Machine-learning estimates, not calculations

Within ML-r2SCAN+rVV10, NiTe2 (0001) [P-3m1]/Ti2O (0001) [P-3m1] is found to have a work of interfacial separation of 2.75 J/m^2. Within ML-r2SCAN+rVV10, Pnma Mg2SiO4(100) on P-3m1 Tm2O2S(01-11) is found to have a work of interfacial separation of 1.02 J/m^2. NaScO2 (10-14) [R-3m]/ZnS (110) [F-43m] was studied in ML-r2SCAN+rVV10, where its work of interfacial separation equals 0.47 J/m^2. Within ML-r2SCAN+rVV10, Tc (0001) [P6_3/mmc]/YSi2 (101) [I4_1/amd] is found to have a work of interfacial separation of 3.75 J/m^2.